A fitted model's guesses for known or invented materials (not first-principles results)

Calculations on Co2AlTi8 [C2/m, monoclinic] with ML-DFT-r2SCAN yield a predicted E_gap of 0.0 eV.

With ML-r2SCAN+rVV10 with HSE06 band edges, we obtain for monolayer MoSe2 on Cu(100) (remark: this method failed a lab check) an electron Schottky barrier of 0.7 eV.

With ML-r2SCAN+rVV10, we obtain for the FeI2 homobilayer (remark: this method failed a lab check) a separation energy per unit area of 0.22 J m-2.

Calculations on the Al0.9375In0.0625N/GaN interface, pseudomorphic on Al0.8125Ga0.1875N(0001) with ML-HSE06 with spin–orbit coupling (remark: this method failed a lab check) yield a VBM of In0.0625Al0.9375N relative to GaN of -0.7 eV.

Calculations on a F_O center in AlIn3O6 [R-3, rhombohedral] with ML-r2SCAN with HSE06 band edges (remark: further charges may be stable) yield a (0/+1) charge transition level above the VBM of 3.3 eV.

With ML-r2SCAN+rVV10, we obtain for amorphous Si68P24Mg8 oxide (remark: a learned potential made the glass) a mass per unit volume of 2.3 g/cm3.

Calculations on amorphous Ni0.57Co0.26Ti0.12Nb0.05 with ML-DFT-r2SCAN (remark: a learned potential made the glass) yield a ΔE_f of -0.1 eV/atom.

Calculations on amorphous Ga0.13As0.03Te0.84 with an ML model of a learned potential yield a density (d) of 5.6 g/cm3.

Calculations on BiCa2SbO6 [P2_1/m, monoclinic] with ML-DFT-r2SCAN yield a predicted E_gap of 2.0 eV.

Calculations on a neutral V_Ba center in CuSmBaS3 [Cmcm, orthorhombic] (barium-rich environment) with ML-r2SCAN+rVV10 yield an energy of formation of 6.4 eV.

Calculations on an AuAl2(111) contact to 1L-PtTe2 with ML-r2SCAN+rVV10 with HSE06 band edges (remark: this method failed a lab check) yield an electron Schottky barrier of 0.8 eV.

With ML-r2SCAN+rVV10 with HSE06 band edges, we obtain for Fm-3m LaH2(110) on I4/mmm Sr2TiO4(001) (remark: this method failed a lab check) an electron Schottky barrier of 0.0 eV.

With ML-r2SCAN+rVV10, we obtain for amorphous Si0.62Mg0.24Al0.14O1.69 (remark: a learned potential made the glass) a ΔE_f of -3.0 eV/atom.

Calculations on the Al0.1875Ga0.8125As0.8125P0.1875/GaSb0.875As0.125 interface, pseudomorphic on InAs(001) with ML-HSE06 with spin–orbit coupling (remark: this method failed a lab check) yield a VBM of Al0.1875Ga0.8125As0.8125P0.1875 relative to GaAs0.125Sb0.875 of -0.3 eV.

With ML-DFT-r2SCAN, we obtain for Mo4La2Li3O12 [P2_1/m, monoclinic] a ΔH_f of -2.5 eV/atom.

With ML-DFT-r2SCAN, we obtain for Hf15Ca14Ba2TeO48 [P-1, triclinic] a predicted E_gap of 3.0 eV.

With ML-DFT-r2SCAN, we obtain for HfAsIr [Pnma, orthorhombic] an incompressibility of 204 GPa.

With ML-r2SCAN and HSE06, we obtain for double perovskite lanthanum nickel manganite [P2_1/c, monoclinic] a static k value of 22.

With ML-DFT-r2SCAN, we obtain for the Pd2TbGe2 (103) surface [I4/mmm, tetragonal] a r2SCAN-calculated adsorption energy E_ads for H2O of -0.8 eV.

With ML-DFT-r2SCAN, we obtain for Mn-doped Ti at 600 K a Gibbs energy of GB segregation of -0.2 eV.

With ML-r2SCAN+rVV10, we obtain for C4H6CuN6Na2O4 [P2/c, monoclinic] a predicted E_gap of 1.6 eV.

With ML-DFT-r2SCAN, we obtain for GaAlSc [P-6m2, hexagonal] an incompressibility of 88 GPa.

Calculations on AgMg(110) deposited on InTaO4(010) with ML-r2SCAN+rVV10 with HSE06 band edges yield an electron Schottky barrier of 1.4 eV.

Calculations on the Ga3Ru2 (01-12) surface [P-3m1, trigonal] with ML-DFT-r2SCAN yield a surface formation energy of 1.4 J m-2.